formula & space group & method & energy of formation [eV/atom] \\
\hline
F1 K3 O4 Se1 & I4/mcm, tetragonal & ML-r2SCAN & -1.85 \\
Al6 Bi7 Br7 Ca9 O25 & Pna2$_1$, orthorhombic & ML-HSE06+D3 & -2.41 \\
Ho1 Pd1 Sc1 & C2/m, monoclinic & ML-r2SCAN & -0.63 \\
Na5 P3 Te1 & R3m, rhombohedral & ML-HSE06 & -0.56 \\